{"compound": "Ti3TaCo4", "space_group": "P21", "method": "ML-DFT-r2SCAN", "plasma frequency [eV]": 2.67}
{"compound": "MnCu2Zn", "space_group": "Fm-3m", "method": "ML-DFT-r2SCAN", "plasma frequency [eV]": 7.70}
{"compound": "Sc4VCo15BP18", "space_group": "P21/m", "method": "ML-DFT-r2SCAN", "plasma frequency [eV]": 1.81}
{"compound": "Sr4PdZn", "space_group": "C2/c", "method": "ML-r2SCAN, from the Fermi surface", "average Drude plasma frequency [eV]": 2.30}
{"compound": "ScCuRhGa", "space_group": "F-43m", "method": "ML-DFT-r2SCAN", "plasma frequency [eV]": 5.61}
{"compound": "Ti5AuGa4", "space_group": "P4/mmm", "method": "ML-DFT-r2SCAN", "plasma frequency [eV]": 3.88}
{"compound": "PdIr5S8", "space_group": "F-43m", "method": "ML-r2SCAN+rVV10", "plasma frequency [eV]": 2.33}
{"compound": "Li4Rh3Zn", "space_group": "Pmm2", "method": "ML-DFT-r2SCAN", "plasma frequency [eV]": 4.88}
{"compound": "HfTi2Mn6CN5", "space_group": "R3m", "method": "ML-DFT-r2SCAN", "plasma frequency [eV]": 2.18}
{"compound": "Sc2GeIn", "space_group": "P21/m", "method": "ML-DFT-r2SCAN", "plasma frequency [eV]": 3.36}
{"compound": "Nb12NiAl3", "space_group": "Pmmm", "method": "ML-DFT-r2SCAN", "plasma frequency [eV]": 2.79}
{"compound": "LaTiGaCuPd2", "space_group": "P4mm", "method": "ML-DFT-r2SCAN", "plasma frequency [eV]": 3.49}
{"compound": "Y4CuAl3", "space_group": "P4/mmm", "method": "ML-DFT-r2SCAN", "plasma frequency [eV]": 3.19}
{"compound": "RuPd4Zn5", "space_group": "P4/mmm", "method": "ML-DFT-r2SCAN", "plasma frequency [eV]": 5.15}
{"compound": "Sr3Tl2GaPd2", "space_group": "I4/mcm", "method": "ML-DFT-r2SCAN", "plasma frequency [eV]": 3.00}
{"compound": "Ni3Sb2Ir9Pd5", "space_group": "Pmn21", "method": "ML-DFT-r2SCAN", "plasma frequency [eV]": 2.92}
{"compound": "FeV3", "space_group": "Immm", "method": "ML-DFT-r2SCAN", "intraband plasma energy at the r2SCAN level [eV]": 4.77}
{"compound": "NaBa3Tc2O9", "space_group": "C222", "method": "ML-DFT-r2SCAN", "plasma frequency [eV]": 0.61}
{"compound": "TaNb3W4", "space_group": "Pmmm", "method": "ML-DFT-r2SCAN", "plasma frequency [eV]": 7.73}
{"compound": "CoSnSi2", "space_group": "P21/c", "method": "ML-DFT-r2SCAN", "plasma frequency [eV]": 3.07}
{"compound": "BaMgAl4Cd4Ga7", "space_group": "R3m", "method": "ML-DFT-r2SCAN", "plasma frequency [eV]": 5.33}
{"compound": "Hf2Tl3Te10Pb3Se6", "space_group": "P4/mmm", "method": "ML-r2SCAN+rVV10", "plasma frequency [eV]": 2.66}
{"compound": "Ba5In2Bi2Te4", "space_group": "Cmmm", "method": "ML-r2SCAN+rVV10", "plasma frequency [eV]": 1.67}
{"compound": "Rb2Ti2C9S4", "space_group": "P-3m1", "method": "ML-DFT-r2SCAN", "plasma frequency [eV]": 2.73}